# A fitted model's guesses (not first-principles results)

* Co$_{2}$Si(001) on a SrS(100) substrate: ML-r²SCAN+rVV10 (remark: this method failed a lab check) work of separation 1.06 J/m²
* Al(100) on a Si$_{2}$CN$_{4}$(100) substrate: ML-r²SCAN+rVV10 (remark: this method failed a lab check) work of separation 1.15 J/m²
* LiC(101) on a Cu$_{3}$TaSe$_{4}$(110) substrate: ML-r²SCAN+rVV10 (remark: this method failed a lab check) work of separation 0.65 J/m²
* TaC(100) on a CuGaSe$_{2}$(101) substrate: ML-r²SCAN+rVV10 (remark: this method failed a lab check) work of separation 0.86 J/m²
* SiF$_{4}$(001) [I4/mmm] on a CuAu$_{3}$(100) substrate: ML-r²SCAN+rVV10 (remark: this method failed a lab check) work of separation 0.29 J/m²
* hexagonal MoS$_{2}$(0001) on a rhombohedral BaTiO$_{3}$(11$\bar{2}$0) substrate: ML-r²SCAN+rVV10 (remark: this method failed a lab check) work of separation 0.34 J/m²
* Pm-3m ScAl3(111) on Fm-3m GeTe(111): ML-r²SCAN+rVV10 (remark: this method failed a lab check) work of separation 1.08 J/m²
* TbNiSb(110) on a Dy$_{2}$O$_{3}$(110) substrate: ML-r²SCAN+rVV10 (remark: this method failed a lab check) work of separation 1.31 J/m²
* Fm-3m Li2Se(110) on P-3m1 ZrTe2(0001): ML-r²SCAN+rVV10 (remark: this method failed a lab check) work of separation 0.26 J/m²
* TbMg(100) on a WS$_{2}$(0001) substrate: ML-r²SCAN+rVV10 (remark: this method failed a lab check) work of separation 1.45 J/m²
* P-3m1 La2O3(01-11) on R-3m RbTmO2(10-14), fit 3: ML-r²SCAN+rVV10 (remark: this method failed a lab check) work of separation 0.93 J/m²
* LaH$_{2}$(111) on an AlNbO$_{4}$(001) substrate: ML-r²SCAN+rVV10 (remark: this method failed a lab check) work of separation 1.03 J/m²
* VTc(111) on a TbAs(100) substrate: ML-r²SCAN+rVV10 (remark: this method failed a lab check) work of separation 2.82 J/m²
* Fm-3m K2O(110) on I41/amd BaCu2O2(001), fit 2: ML-r²SCAN+rVV10 (remark: this method failed a lab check) work of separation 1.16 J/m²
* I4/mmm TiAl3(112) on P3221 SiO2(10-10): ML-r²SCAN+rVV10 (remark: this method failed a lab check) work of separation 2.58 J/m²
* P42/n Nb3Si(100) on R-3m CuAlO2(01-12): ML-r²SCAN+rVV10 (remark: this method failed a lab check) work of separation 1.84 J/m²
* ZrTe(10$\bar{1}$0) on an YH$_{2}$(111) substrate: ML-r²SCAN+rVV10 (remark: this method failed a lab check) work of separation 0.96 J/m²
* Ti$_{2}$O(0001) on a β-Co(111) substrate: ML-r²SCAN+rVV10 (remark: this method failed a lab check) work of separation 5.11 J/m²
* Ta$_{2}$AlC(0001) on a MgWO$_{4}$(010) substrate: ML-r²SCAN+rVV10 (remark: this method failed a lab check) work of separation 1.92 J/m²
* P41212 Ti5Si4(100) on Pmn21 TaIrTe4(001): ML-r²SCAN+rVV10 (remark: this method failed a lab check) work of separation 1.37 J/m²
* Pd(100) on a ZnF$_{2}$(110) substrate: ML-r²SCAN+rVV10 (remark: this method failed a lab check) work of separation 0.74 J/m²
* Nb(110) on a BaMg$_{2}$P$_{2}$(0001) substrate: ML-r²SCAN+rVV10 (remark: this method failed a lab check) work of separation 1.83 J/m²
* P4/mmm FePt(101) on I41/amd YSi2(001): ML-r²SCAN+rVV10 (remark: this method failed a lab check) work of separation 3.42 J/m²
* Im-3m Na(110) on P63mc AlN(11-20), fit 3: ML-r²SCAN+rVV10 (remark: this method failed a lab check) work of separation 0.70 J/m²